These calculated values have been blurred a little, so none is exact.

The short answer is that the approximate r²SCAN upper bound on the migration barrier (in all three dimensions) for interstitial Ga diffusion in GeO2 (#136, rutile, triply positive) is about 2.40 eV.
For the Sn-for-Si substitution at plane 2, site 1 (4-fold coordinated by Si) in a-Ti0.50Si0.50-on-Si contact sample 1, the shift of the electron barrier at the approximate HSE06 + spin-orbit coupling level of theory is about 0.14 eV.
The approximate PBE0 number for the binding energy (positive if they attract) (In_Hf(-1) + Ti_Hf(0) → In_Hf–Ti_Hf(-1)) of a pair made of an In-for-Hf substitution and a Ti-for-Hf substitution in baddeleyite-type HfO2 is 0.21 eV.
Going by approximate HSE06, the binding energy (positive if they attract) (between neutral defects) for a pair made of a Ga antisite on the As site and an In-for-Ga substitution in cubic GaAs should be -0.2 eV.
The solute-vacancy binding energy (positive if they attract) obtained with approximate r²SCAN for Sn migration by the vacancy mechanism in Ir (Fm-3m, fcc, on Ir's site, paired with a vacancy of Ir) is about 0.42 eV.
For the migration barrier (within the (0 0 1) plane) of Ta migration by the interstitial mechanism in SnO (P4/nmm, tetragonal, charge +3) (remark: r2SCAN's barrier changed by +0.70 eV from the smaller supercell to the larger, so it may not be converged in the cell's size), approximate HSE06 yields about 1.83 eV.
Turning to a pair made of Be at a substitutional site and Sn at a substitutional site in diamond (C), the approximate HSE06 binding energy (positive if they attract) (between neutral defects) amounts to about 6.3 eV.
Within approximate r2SCAN+rVV10 with HSE06 band edges, the hole barrier from the lower sheet into the upper for PtSeS on HfSSe (remark: this method failed a lab check: barrier for holes) comes to about 0.32 eV.
For the B-doped Mo Σ5(310) GB (tight-site substitution), the segregation energy per defect expected from approximate r²SCAN is about -3.72 eV.
Based on approximate r²SCAN, the upper bound on the migration barrier (in all three dimensions) for interstitial C diffusion in ZrSiO4 (#141, zircon-type, doubly negative) is estimated at 1.60 eV.
The metastable transition level below conduction band (+1/0) for a pair made of a Cl-for-Se substitution and an In-for-Zn substitution in cubic ZnSe, according to approximate HSE06, is about 0.43 eV.
When 1L-GaS/1L-ZrSSe is treated with approximate r2SCAN+rVV10 with HSE06 band edges, the electron barrier from the lower sheet into the upper is about 1.2 eV.
The approximate r2SCAN+rVV10 with HSE06 band edges number for the hole barrier of Pm-3m HoMg(110) deposited on F-43m ScNiBi(110) (remark: this method failed a lab check: a barrier's change between two metals on one substrate; 4f levels left out) is about -0.2 eV.
Using approximate HSE06, we find that the metastable transition level above valence band (0/-1) for a pair made of a Ge-for-Al substitution and a Ge-for-Al substitution in wurtzite AlN (#186) is 5.65 eV.
Approximate r²SCAN predicts the upper bound on the migration barrier (in all three dimensions) for interstitial Pd diffusion in SiC (#186, 4H, net charge 0) to be 1.8 eV.
The approximate r2SCAN+rVV10 with HSE06 band edges data give the electron barrier from the lower sheet into the upper for 1L-W0.25Mo0.75Se2/1L-WTeSe as 0.6 eV.
System: a pair made of Si at a substitutional site and a H interstitial in Ge-I; functional: approximate HSE06; binding energy (positive if they attract) (between neutral defects): about 0.22 eV.
For the work of separation for Cmc2_1 Zn2PN3(100)/P-31m SrSb2O6(10-11), the approximate r2SCAN+rVV10 value is about 1.9 J/m².
